Estimated by a model fitted to DFT

| crystal | method | remark | result |
|---|---|---|---|
| rhombohedral Ti₂O₃(0001)/β-Ta₂N(0001) interface | ML-r²SCAN+rVV10 | - | ideal work of separation (W_sep) 3.51 J m-2 |
| cubic Xe(111)/PuBr3-type DyCl₃(021) interface | ML-r²SCAN+rVV10 | - | ideal work of separation (W_sep) 0.04 J m-2 |
| tetragonal CoPt(101)/hexagonal Hf₅Ge₃(0001) interface | ML-r²SCAN+rVV10 | - | ideal work of separation (W_sep) 3.57 J m-2 |
| rhombohedral Ga₂O₃(01-12)/perovskite YScO₃(110) interface | ML-r²SCAN+rVV10 | - | ideal work of separation (W_sep) 2.18 J m-2 |
| RuAl(110) bonded to rhombohedral trifluoride-type AlF₃(10−10) | ML-r²SCAN+rVV10 | this method failed a lab check: a work of adhesion's change between two substrates | separation work 0.98 J m-2 |
| P4/mbm Ta3B2(100) on Cmcm TaB(111) | ML-r²SCAN+rVV10 | - | ideal work of separation (W_sep) 5.05 J m-2 |
| bcc K(111)/MoSi2-type TaNi₂(110) interface | ML-r²SCAN+rVV10 | - | ideal work of separation (W_sep) 1.13 J m-2 |
| orthorhombic ScGe₂(010)/tetragonal Si₃Ge(112) [diamond structure (110)] interface | ML-r²SCAN+rVV10 | this method failed a lab check: work of separation | ideal work of separation (W_sep) 2.29 J m-2 |